Within ML-HSE, mercury cadmium telluride (Hg2CdTe3) (space group Cc, No. 9) is found to have an estimated bandgap of 0.4 eV.
amorphous Si46Al36Ni18 oxynitride with 39% N was studied in ML-r²SCAN (remark: a learned potential made the glass), where its dielectric constant κ (static) equals 8.